Calculated results with some random noise added

{"formula": "wurtzite GaN", "case": "Mg_Ga-Zn_Ga pair", "xc": "approximate HSE06", "ε(0/-1) measured down from the conduction band edge [eV]": 2.79}
{"formula": "zinc-blende InP", "case": "Cd_In-V_P pair", "xc": "approximate HSE06", "binding energy at E_F = the conduction band's bottom [eV]": 0.34}
{"formula": "HfZrO4", "sg": "Pc", "case": "Y occupying one Zr site directly beside Ta occupying one Hf site, an ordered alloy", "xc": "approximate HSE06", "binding energy (positive if they attract) (between neutral defects) [eV]": 4.26}
{"formula": "α-Al2O3", "case": "single Ge atom replacing Al paired with the O interstitial at nearest-neighbour distance", "xc": "approximate HSE06", "binding energy (positive if they attract) (Ge_Al(+1) + O_i(0) → Ge_Al–O_i(+1)) [eV]": -0.03}
{"formula": "crystalline InGaZnO4, with Ga and Zn ordered in rows", "case": "vacant Ga site immediately neighbouring one Al atom in place of a host Zn atom", "xc": "approximate HSE06", "remark": "Al_Zn–v_Ga(-2) can rearrange into a lower defect; Al_Zn–v_Ga can rearrange into a lower defect; v_Ga can rearrange into a lower defect", "pair binding energy (Al_Zn(+1) + v_Ga(-3) → Al_Zn–v_Ga(-2)) [eV]": 2.03}
{"formula": "4H-SiC", "sg": "P63mc", "case": "O_C-Sc_Si complex", "xc": "approximate HSE06", "pair binding energy at total charge -1 [eV]": 1.89}
{"formula": "diamond cubic Si", "sg": "Fd-3m", "case": "Au on Si's site next to Te on Si's site", "xc": "approximate HSE06", "binding energy, neutral complex from neutral partners [eV]": 1.93}
{"formula": "wurtzite AlN", "case": "Si_Al-Zr_Al complex", "xc": "approximate HSE06", "+2/+1 thermodynamic level below the CBM [eV]": 1.67}
{"formula": "monoclinic HfO2", "case": "complex of F replacing an O atom and substitutional Lu on the Hf sublattice", "xc": "approximate HSE06", "remark": "at or just beyond a band edge in HSE06", "ε(-1/-2) referenced to the valence band edge [eV]": 5.64}
{"formula": "hexagonal La2O3", "case": "complex of Sr at a La site and a H atom at an interstitial site", "xc": "approximate HSE06", "binding energy for all-neutral constituents [eV]": 4.46}
{"formula": "bixbyite Sc2O3", "case": "F on O's site next to Si on Sc's site", "xc": "approximate HSE06", "E_B (neutral) [eV]": 1.74}
{"formula": "beta-Ga2O3", "sg": "C2/m", "case": "Zr occupying one Ga site as a nearest neighbour of F on the O sublattice", "xc": "approximate HSE06", "binding energy evaluated at the conduction band's bottom [eV]": -0.63}
{"formula": "α-quartz SiO2", "sg": "P3221", "case": "complex of substitutional Al on the Si sublattice and an extra, interstitial Cu atom", "xc": "approximate HSE06", "remark": "the host may rearrange around Al_Si–Cu_i(-2); the host may rearrange around Cu_i(-1)", "binding energy (positive if they attract) (Al_Si(-1) + Cu_i(-1) → Al_Si–Cu_i(-2)) [eV]": -0.11}
{"formula": "zinc-blende GaAs", "case": "nearest-neighbour pair of a single Ga vacancy and Si on the As sublattice", "xc": "approximate HSE06", "remark": "Si_As–v_Ga(0) can rearrange into a lower defect; Si_As–v_Ga can rearrange into a lower defect; v_Ga can rearrange into a lower defect", "binding energy for E_F pinned at the valence band's top [eV]": 1.4}
{"formula": "fluorite CaF2", "case": "1NN complex of an interstitial H atom with the F interstitial", "xc": "approximate HSE06", "complex binding energy with E_F at the conduction band's bottom [eV]": -0.18}
{"formula": "2H-WS2", "sg": "P63/mmc", "case": "vacant W site", "xc": "approximate HSE06", "transition level above valence band (-1/-2) [eV]": 1.02}
{"formula": "wurtzite BeO", "case": "nearest-neighbor pair of B at a Be site and B substituting for Be", "xc": "approximate HSE06", "binding energy associated with B_Be(+1) + B_Be(+1) → B_Be–B_Be(+2) [eV]": -0.34}
{"formula": "monoclinic ZrO2", "case": "Cr interstitial carrying total charge +3, unpaired electrons: 3", "xc": "approximate r2SCAN", "migration barrier (along [1 0 1]) [eV]": 2.21}
{"formula": "zinc-blende CdTe", "case": "Cl at a site normally held by Te adjacent to P occupying one Te site", "xc": "approximate HSE06", "binding energy for E_F pinned at mid-gap [eV]": 0.47}
{"formula": "ZnSe", "sg": "F-43m", "case": "As migration by the interstitial mechanism, zinc-blende, charge -1", "xc": "approximate HSE06", "remark": "In r2SCAN, at the highest saddle, a mostly filled level lies 0.18 eV above the host's conduction edge, so with that method's gap the defect may not hold this charge there", "migration barrier (in all three dimensions) [eV]": 0.85}
{"formula": "diamond", "case": "Al substituting for C in the first coordination shell of the S_C substitutional defect", "xc": "approximate HSE06", "charge-conserving binding energy for Al_C(-1) + S_C(+2) → Al_C–S_C(+1) [eV]": 2.6}